Estimates for ideal, clean interfaces

When P63/mmc Ti2AlC(0001) on Fm-3m LaH2(111) is calculated with ML-r²SCAN+rVV10, the work of separation is 2.2 J/m².
When the Be(0001)/Mg2Ge(110) interface is calculated with ML-r²SCAN+rVV10 (remark: this method failed a lab check: work of separation), the work of separation is 1.6 J/m².
When the Ba2PCl(10-14)/Sr4P2O(001) interface is calculated with ML-r²SCAN+rVV10, the work of separation is 1.1 J/m².
We ran ML-r²SCAN+rVV10 on the ZrTe(10-10)/RbLaO2(0001) interface (remark: this method failed a lab check: work of separation) and found that its work of separation is 0.3 J/m².
We ran ML-r²SCAN+rVV10 on the NiMnSb(111)/InSe(0001) (P-6m2) interface (remark: this method failed a lab check: work of separation) and found that its work of separation is 1.4 J/m².
When the TbHg(100)/BeSe(110) interface is calculated with ML-r²SCAN+rVV10 (remark: this method failed a lab check: work of separation), the work of separation is 1.6 J/m².
We ran ML-r²SCAN+rVV10 on the Co2FeAl(110)/Hf(10-11) interface and found that its work of separation is 4.3 J/m².
When the hexagonal NbN(10-11)/SrZnO2(001) interface is calculated with ML-r²SCAN+rVV10 (remark: this method failed a lab check: work of separation), the work of separation is 2.6 J/m².
When Pm-3m ErMg(100) on Pnma SrNbO3(101) is calculated with ML-r²SCAN+rVV10, the work of separation is 3.1 J/m².
When the FeNi3(100)/Y4C5(110) interface is calculated with ML-r²SCAN+rVV10, the work of separation is 3.3 J/m².
We ran ML-r²SCAN+rVV10 on the Hf(10-11)/Sr2SnS4(010) interface (remark: this method failed a lab check: work of separation) and found that its work of separation is 2.4 J/m².
We ran ML-r²SCAN+rVV10 on the Nb3B4(001)/Hf3Ge2(100) interface and found that its work of separation is 4.1 J/m².
We ran ML-r²SCAN+rVV10 on the SrHfO3(010)/NaBr(100) interface and found that its work of separation is 1 J/m².
We ran ML-r²SCAN+rVV10 on I4/mmm In(101) on P63/mmc Tm(10-10) and found that its work of separation is 2.3 J/m².
When P4/mmm BaNb7O9(001) on Fm-3m ScSe(100) is calculated with ML-r²SCAN+rVV10, the work of separation is 1.5 J/m².
We ran ML-r²SCAN+rVV10 on the RuTe2(111)/Sr3P2O8(0001) interface and found that its work of separation is 0.4 J/m².
We ran ML-r²SCAN+rVV10 on the Mg2PN3(100)/ZnPtF6(01-12) interface and found that its work of separation is 1.3 J/m².
When the CaH2(100)/AlF3(01-12) interface is calculated with ML-r²SCAN+rVV10, the work of separation is 1.3 J/m².
When the YAg(100)/GaPO4(10-10) interface is calculated with ML-r²SCAN+rVV10 (remark: this method failed a lab check: work of separation), the work of separation is 2.6 J/m².
When the TaN(11-20) (P-62m)/AlSb(110) interface is calculated with ML-r²SCAN+rVV10 (remark: this method failed a lab check: work of separation), the work of separation is 1.1 J/m².
We ran ML-r²SCAN+rVV10 on the YCo5(0001)/CsO(010) interface (remark: this method failed a lab check: work of separation) and found that its work of separation is 1.8 J/m².
When Bi(0001) bonded to O-terminated PtCoO2(0001) is calculated with ML-r²SCAN+rVV10 (remark: this method has passed no lab check, and failed one on pairs that react), the work of separation is 1.5 J/m².
We ran ML-r²SCAN+rVV10 on P-3m1 Sc2C(01-11) on Pm-3m HoHg(100) and found that its work of separation is 2.2 J/m².
When the Cu3Au(100)/Ba2ZrS4(001) interface is calculated with ML-r²SCAN+rVV10 (remark: this method failed a lab check: work of separation), the work of separation is 1.3 J/m².
When the YSe(100)/YGe(001) interface is calculated with ML-r²SCAN+rVV10, the work of separation is 1.2 J/m².
When the Rh2P(111)/KNO3(11-20) interface is calculated with ML-r²SCAN+rVV10 (remark: this method failed a lab check: work of separation), the work of separation is 0.6 J/m².
We ran ML-r²SCAN+rVV10 on the Mo3B2(110)/TiRu(100) interface and found that its work of separation is 5.9 J/m².
When La(001) bonded to Ni2B(101) is calculated with ML-r²SCAN+rVV10 (remark: this method has passed no lab check, and failed one on pairs that react), the work of separation is 3.5 J/m².
We ran ML-r²SCAN+rVV10 on AgMg(110) bonded to ZrSi(111) (remark: this method has passed no lab check, and failed one on pairs that react) and found that its work of separation is 2.1 J/m².
We ran ML-r²SCAN+rVV10 on the Mg2Si(110)/RbHoSe2(10-14) interface and found that its work of separation is 0.8 J/m².
We ran ML-r²SCAN+rVV10 on the bcc W(110)/Rb2O(110) interface (remark: this method failed a lab check: work of separation) and found that its work of separation is 1.3 J/m².
We ran ML-r²SCAN+rVV10 on the NdMg2(110)/TaS2(0001) interface and found that its work of separation is 2.3 J/m².